Please note that all values here are machine-learned estimates of the indicated method's results, not actual calculations or measurements. Some random noise has been added.

For the segregation energy (final minus initial energy as the dopant leaves the semiconductor interior for the best interface site) for a substitutional Sn atom at the Mo/Ge(111) interface (remark: an idealized interface), the ML-DFT-r2SCAN value is about -0.4 eV.
The ML-DFT-HSE06 prediction for the E$_b$ (neutral defects, energy released on pairing) of a defect pair of the chromium interstitial and the chlorine interstitial in germanium is 0.32 eV.
Next is N occupying one Si site at the interface of a-Y$_{0.6}$B$_{0.4}$O$_{1.5}$ on Si(100) (remark: an idealized interface; a learned potential made the glass), where ML-DFT-r2SCAN puts the segregation energy (minimum dopant energy over interface sites minus its energy within the semiconductor) at -1.4 eV.
The ML-DFT-r2SCAN prediction for the segregation energy (energy change on moving the dopant from inside the semiconductor to its most stable interface site) of an interstitial Al atom at the interface of SiGe(110) with an overlayer of PtSi (remark: an idealized interface) is -3.0 eV.
At the ML-DFT-r2SCAN level, the interfacial dopant segregation energy for the W_i defect at the plane of contact between CoSi$_{2}$ and Ge(100) (remark: an idealized interface) is about -4.32 eV.
For the dopant segregation energy (best interface site relative to the semiconductor interior, negative if the interface is preferred) of C occupying one Si site at the interface that Si(110) forms with Ga (remark: an idealized interface), ML-DFT-r2SCAN yields -0.7 eV.
Estimated total binding energy (energy released on assembling the neutral cluster from isolated neutral defects) for a single PCV defect in diamond cubic Si (Fd-3m) (ML-DFT-HSE06): about 2.4 eV.
Within the ML-DFT-r2SCAN approximation, the dopant segregation energy for VGe$_{2}$ (CrSi2 type) on SiGe(110) with an extra H atom between lattice sites at the interface (remark: an idealized interface) takes the value -1.0 eV.
As for a substitutional Mg impurity paired with an interstitial Au atom in diamond-cubic germanium (Fd-3m), the binding energy (positive if they attract) (between neutral defects) with ML-DFT-HSE06 comes out at 2.36 eV.
In this work, the association energy (neutral defects, isolated defects minus complex) for Hf_i-Bi_O in rutile GeO2 at the ML-DFT-HSE06 level is 0.1 eV.
ML-DFT-r2SCAN | an interface holding P at a dose of 1.2e15 cm^-2 between Au(111) and SrF$_{2}$(111) (remark: not checked against measurements) | work of separation (relaxed separated slabs minus the joined interface, per unit area, with the impurity on its preferred side) | 0.07 J m⁻²
Turning to vanadium on Ga's site next to interstitial O in zinc-blende GaAs (F-43m), the ML-DFT-HSE06 pair binding energy (positive if bound) for neutral pair from neutral constituents amounts to about 2.0 eV.
With exchange and correlation described by ML-DFT-r2SCAN, the separation energy per unit area (after relaxation, impurity kept on the side that minimizes the energy) for a layer of Au(001) on a substrate of rutile-structured GeO$_{2}$(100) with H at 1/4 monolayer coverage sandwiched between them (remark: not checked against measurements) is 0.1 J m⁻².
As for a defect pair of a substitutional cobalt impurity and a substitutional calcium impurity in C (Fd3̄m), the binding energy for neutral pair from neutral constituents (positive means attraction) with ML-DFT-HSE06 comes out at 1.40 eV.
For the Li interstitial at the junction of a-Al$_{0.6}$Hf$_{0.4}$O$_{1.7}$ and SiGe(100) (remark: an idealized interface; a learned potential made the glass), the solute segregation energy (energy with the dopant at its preferred interface site less that with it in the semiconductor) at the ML-DFT-r2SCAN level of theory is -1.74 eV.
This section concerns Ni on Si's site next to interstitial Co in zinc-blende SiGe (F-43m, an ordered alloy), whose pair binding energy (isolated defects minus complex) for neutral defects in ML-DFT-HSE06 is 1.31 eV.
The ML-DFT-r2SCAN energy of segregation (dopant at the optimal interface site minus dopant in the semiconductor) for C at a site normally held by Si at the buried interface of Ba-covered Si(100) (remark: an idealized interface) is -0.1 eV.
The ML-DFT-r2SCAN functional places the minimum segregation energy (interface minus semiconductor interior, at the most favourable site) for CuSe$_{2}$ on Ge(111) with interstitial Au at the interface (remark: an idealized interface) at -2.50 eV.
